{"formula": "amorphous Mo31Ni26Ga24Si19 oxide", "xc": "ML-r2SCAN+rVV10", "remark": "a learned potential made the glass", "formation energy [eV/atom]": -2.25}
{"formula": "glassy Zr0.72Si0.21Y0.07O1.965", "xc": "ML-r2SCAN+rVV10", "remark": "a learned potential made the glass", "formation energy [eV/atom]": -3.53}
{"formula": "amorphous Si79Sr17Na4 oxide", "xc": "ML-r2SCAN+rVV10", "remark": "a learned potential made the glass", "formation energy [eV/atom]": -3.04}
{"formula": "glassy W0.52H0.48 (1.716 g/cm3)", "xc": "ML-r2SCAN+rVV10", "remark": "a learned potential made the glass", "formation energy [eV/atom]": 0.32}
{"formula": "glassy Ag0.24Zr0.14Se0.27S0.35", "xc": "ML-r2SCAN+rVV10", "remark": "a learned potential made the glass", "formation energy [eV/atom]": -0.50}
{"formula": "amorphous Ni43Si31Pb18Al8 oxide", "xc": "ML-r2SCAN+rVV10", "remark": "a learned potential made the glass", "formation energy [eV/atom]": -2.30}
{"formula": "glassy Ge0.48As0.2Te0.25Se0.07", "xc": "ML-r2SCAN+rVV10", "remark": "a learned potential made the glass", "formation energy [eV/atom]": 0.07}
{"formula": "glassy In0.16As0.07Sb0.26Se0.51", "xc": "ML-r2SCAN+rVV10", "remark": "a learned potential made the glass", "formation energy [eV/atom]": -0.29}
{"formula": "glassy Si0.82Ta0.12Al0.06O2.03", "xc": "ML-r2SCAN+rVV10", "remark": "a learned potential made the glass", "formation energy [eV/atom]": -2.98}
{"formula": "glassy Ge0.14Se0.23S0.63", "xc": "ML-r2SCAN+rVV10", "remark": "a learned potential made the glass", "formation energy [eV/atom]": -0.04}
{"formula": "amorphous Zn52In31Zr17 oxide", "xc": "ML-r2SCAN+rVV10", "remark": "a learned potential made the glass", "formation energy [eV/atom]": -2.06}
{"formula": "glassy Hf0.52Sb0.48", "xc": "ML-r2SCAN+rVV10", "remark": "a learned potential made the glass", "formation energy [eV/atom]": -0.37}
{"formula": "melt-quenched amorphous Mo0.85Si0.15", "xc": "ML-r2SCAN meta-GGA", "remark": "a learned potential made the glass", "formation energy [eV/atom]": 0.14}
{"formula": "amorphous As54Zn46 oxide", "xc": "ML-r2SCAN+rVV10", "remark": "a learned potential made the glass", "formation energy [eV/atom]": -1.62}
{"formula": "glassy Ti0.76Si0.24O2", "xc": "ML-r2SCAN+rVV10", "remark": "a learned potential made the glass", "formation energy [eV/atom]": -3.20}
{"formula": "glassy Sn0.22In0.18Ga0.12Se0.48", "xc": "ML-r2SCAN+rVV10", "remark": "a learned potential made the glass", "formation energy [eV/atom]": -0.39}
{"formula": "glassy HfZrSiOxNy (Hf:Zr:Si = 51:30:19, O:N = 83:17)", "xc": "ML-r2SCAN+rVV10", "remark": "a learned potential made the glass", "formation energy [eV/atom]": -3.19}
{"formula": "glassy Si0.59Al0.35Na0.06O1.735", "xc": "ML-r2SCAN+rVV10", "remark": "a learned potential made the glass", "formation energy [eV/atom]": -3.01}
{"formula": "glassy Cr0.28Te0.72", "xc": "ML-r2SCAN+rVV10", "remark": "a learned potential made the glass", "formation energy [eV/atom]": -0.12}
{"formula": "glassy SiZrOxNy (Si:Zr = 71:29, O:N = 63:37)", "xc": "ML-r2SCAN+rVV10", "remark": "a learned potential made the glass", "formation energy [eV/atom]": -2.36}
{"formula": "melt-quenched amorphous Zr0.39Y0.37Ti0.24", "xc": "ML-r2SCAN meta-GGA", "remark": "a learned potential made the glass", "formation energy [eV/atom]": 0.21}
{"formula": "glassy Ge–Si–Se (25 at.% Ge, 50 at.% Si and 25 at.% Se)", "xc": "ML-r2SCAN+rVV10", "remark": "a learned potential made the glass", "formation energy [eV/atom]": 0.00}
{"formula": "glassy Ge0.41Sb0.23Se0.36", "xc": "ML-r2SCAN+rVV10", "remark": "a learned potential made the glass", "formation energy [eV/atom]": -0.03}
{"formula": "glassy Hf0.83Al0.13Ti0.04O1.935", "xc": "ML-r2SCAN+rVV10", "remark": "a learned potential made the glass", "formation energy [eV/atom]": -3.66}
{"formula": "glassy Zn0.29Sb0.12Te0.59", "xc": "ML-r2SCAN+rVV10", "remark": "a learned potential made the glass", "formation energy [eV/atom]": -0.21}
{"formula": "amorphous Si44P29K27 oxide", "xc": "ML-r2SCAN+rVV10", "remark": "a learned potential made the glass", "formation energy [eV/atom]": -2.67}
{"formula": "glassy Zr0.81Ga0.19O1.905", "xc": "ML-r2SCAN+rVV10", "remark": "a learned potential made the glass", "formation energy [eV/atom]": -3.39}
{"formula": "glassy Ti0.15Si0.85 (2.395 g/cm3)", "xc": "ML-r2SCAN+rVV10", "remark": "a learned potential made the glass", "formation energy [eV/atom]": 0.13}
{"formula": "amorphous Cu80P20 oxynitride with 7% N", "xc": "ML-r2SCAN+rVV10", "remark": "a learned potential made the glass", "formation energy [eV/atom]": -1.45}
{"formula": "glassy Ge0.43Ta0.25B0.2Y0.12O1.965", "xc": "ML-r2SCAN+rVV10", "remark": "a learned potential made the glass", "formation energy [eV/atom]": -2.46}
{"formula": "glassy Zr0.78Al0.11Mg0.11O1.835", "xc": "ML-r2SCAN+rVV10", "remark": "a learned potential made the glass", "formation energy [eV/atom]": -3.57}
{"formula": "glassy Hf0.84H0.16 (1.624 g/cm3)", "xc": "ML-r2SCAN+rVV10", "remark": "a learned potential made the glass", "formation energy [eV/atom]": -0.05}